Properties predicted by machine learning for possibly hypothetical materials:

amorphous Ti₅₁C₃₇O₁₂ (density 2.130 g/cm³) | ML-r2SCAN+rVV10 (remark: a learned potential made the glass) | Young's modulus 187 GPa
amorphous 44.9B₂O₃–55.1SrO (mol%) | ML-r2SCAN+rVV10 (remark: a learned potential made the glass) | Young's modulus 51.8 GPa
amorphous C83H11B6 at 2.959 g/cm³ | ML-r2SCAN+rVV10 (remark: a learned potential made the glass) | Young's modulus 627 GPa
amorphous 73.9Ga₂O₃–26.1SnO₂ (mol%) | ML-r2SCAN+rVV10 (remark: a learned potential made the glass) | Young's modulus 125 GPa
amorphous Se17Si83 | ML-r2SCAN+rVV10 (remark: a learned potential made the glass) | Young's modulus 76 GPa
amorphous Mg42B30Nb17P11 | ML-r2SCAN meta-GGA (remark: a learned potential made the glass; the modulus is about 15% above a fully relaxed glass's) | Young's modulus 95 GPa
amorphous 53.6Al₂O₃–28.2La₂O₃–18.2HfO₂ (mol%) | ML-r2SCAN+rVV10 (remark: a learned potential made the glass) | Young's modulus 109 GPa
amorphous Ge₁₇Ag₁₄As₆₉ | ML-r2SCAN+rVV10 (remark: a learned potential made the glass) | Young's modulus 44.8 GPa
amorphous Co₅₃H₄₇ (density 1.923 g/cm³) | ML-r2SCAN+rVV10 (remark: a learned potential made the glass) | Young's modulus 132 GPa
amorphous As30Sb21Te22Se27 | ML-r2SCAN+rVV10 (remark: a learned potential made the glass) | Young's modulus 19.6 GPa
Fe₅₃Mo₃₁Zr₁₆ glass | ML-r2SCAN meta-GGA (remark: a learned potential made the glass; the modulus is about 15% above a fully relaxed glass's) | Young's modulus 124 GPa
amorphous 60.5ZnO–16.3Al₂O₃–23.3SnO₂ (mol%) | ML-r2SCAN+rVV10 (remark: a learned potential made the glass) | Young's modulus 115 GPa
Fe₅₁B₂₆W₁₃Mn₁₀ glass | ML-r2SCAN meta-GGA (remark: a learned potential made the glass; the modulus is about 15% above a fully relaxed glass's) | Young's modulus 194 GPa
amorphous 65Sc₂O₃–35Ta₂O₅ (mol%) | ML-r2SCAN+rVV10 (remark: a learned potential made the glass) | Young's modulus 124 GPa
amorphous N₄₉C₄₃Mg₈ (density 1.324 g/cm³) | ML-r2SCAN+rVV10 (remark: a learned potential made the glass) | Young's modulus 42.6 GPa
amorphous Al46Zr21Ti17Sr16 oxide | ML-r2SCAN+rVV10 (remark: a learned potential made the glass) | Young's modulus 110 GPa
amorphous Tl₄₄Te₅₆ | ML-r2SCAN+rVV10 (remark: a learned potential made the glass) | Young's modulus 22.8 GPa
Co₇₃W₁₀B₁₁Zr₆ glass | ML-r2SCAN meta-GGA (remark: a learned potential made the glass; the modulus is about 15% above a fully relaxed glass's) | Young's modulus 168 GPa
amorphous Ni76Al14B10 | ML-r2SCAN meta-GGA (remark: a learned potential made the glass; the modulus is about 15% above a fully relaxed glass's) | Young's modulus 124 GPa
amorphous Sn74Co12In10Zn4 oxide | ML-r2SCAN+rVV10 (remark: a learned potential made the glass) | Young's modulus 124 GPa
amorphous Sn37Zr31Bi21Al11 oxide | ML-r2SCAN+rVV10 (remark: a learned potential made the glass) | Young's modulus 106 GPa
amorphous La₄₀As₂₂Se₂₉Ga₉ | ML-r2SCAN+rVV10 (remark: a learned potential made the glass) | Young's modulus 49.0 GPa
amorphous Zn63Al27Se6Hf4 oxide | ML-r2SCAN+rVV10 (remark: a learned potential made the glass) | Young's modulus 101 GPa
amorphous As₁₁La₆Al₅₄Se₂₉ | ML-r2SCAN+rVV10 (remark: a learned potential made the glass) | Young's modulus 61 GPa
amorphous 65.5SiO₂–14.9Al₂O₃–10.3GeO₂–9.2ZrO₂ (mol%) | ML-r2SCAN+rVV10 (remark: a learned potential made the glass) | Young's modulus 74 GPa
amorphous 38.3SnO₂–37.3HfO₂–20.7ZnO–3.6Ga₂O₃ (mol%) | ML-r2SCAN+rVV10 (remark: a learned potential made the glass) | Young's modulus 129 GPa
Hf₇₈B₁₄P₈ glass | ML-r2SCAN meta-GGA (remark: a learned potential made the glass; the modulus is about 15% above a fully relaxed glass's) | Young's modulus 118 GPa
amorphous 99SiO₂–1Na₂O (mol%) | ML-r2SCAN+rVV10 (remark: a learned potential made the glass) | Young's modulus 67 GPa
amorphous W₇₆N₂₄ | ML-r2SCAN meta-GGA (remark: a learned potential made the glass; the modulus is about 15% above a fully relaxed glass's) | Young's modulus 237 GPa
amorphous Si63W22B15 | ML-r2SCAN meta-GGA (remark: a learned potential made the glass; the modulus is about 15% above a fully relaxed glass's) | Young's modulus 148 GPa
amorphous 90.1SnO₂–9.9In₂O₃ (mol%) | ML-r2SCAN+rVV10 (remark: a learned potential made the glass) | Young's modulus 126 GPa
amorphous 77.3WO₃–17.8Al₂O₃–4.9B₂O₃ (mol%) | ML-r2SCAN+rVV10 (remark: a learned potential made the glass) | Young's modulus 42.7 GPa